Crystal, Space group, Case, Method, Remark, Result
K2MnAs4O12, No. 14, -, ML-r²SCAN+U, -, CBM effective mass 0.53 mₑ
LaOs2/InAlAs2(001) contact, -, -, ML-r²SCAN with HSE06 band edges, this method failed a lab check, electron barrier height 0.17 eV
Ru3InO6, Cmmm, -, ML-r2SCAN meta-GGA, -, free-carrier plasma frequency 2.10 eV
1L bismuth selenide supported on palladium(111), -, -, ML-r²SCAN+rVV10 with HSE06 band edges, this method failed a lab check, electron barrier height -0.49 eV
Ru3Cd/hafnium oxide gate stack, -, -, ML-r2SCAN meta-GGA, a learned potential made the glass, unrelaxed work of separation 1.02 J/m2
copper, No. 225, dilute Ni solute, ML-r2SCAN meta-GGA, -, E_sol relative to the pure solute element 0.08 eV
Ta0.8Zr0.2O2.4 in contact with gallium nitride, -, -, ML-r²SCAN with hybrid band edges, a learned potential made the glass; this method failed a lab check, Ec(Ta0.8Zr0.2O2.4) - Ec(GaN) 1.29 eV
Hf7CoMo14C15, No. 11, -, ML-r2SCAN meta-GGA, -, ρ(300 K) 79 μΩ-cm
LaGa0.5Lu0.5O3/SrSnO3 on SrTiO3(001), -, -, an ML model of a dielectric-dependent hybrid + SOC, this method failed a lab check, Ec(SrSnO3) - Ec(LaGa0.5Lu0.5O3) -3.05 eV
amorphous Ti20.2Si17.2O38.2N24.4, -, -, ML-r²SCAN with HSE06's shift, a learned potential made the glass; this method failed a lab check, predicted optical band gap (Tauc) 3.34 eV
Gd3U2HfN6, No. 107, -, ML-r2SCAN meta-GGA, -, predicted electronic band gap 0.00 eV
Tl2CuAsO4, P21, -, ML-r²SCAN+U, without LO-TO splitting, ω_max(Γ) 823 cm-1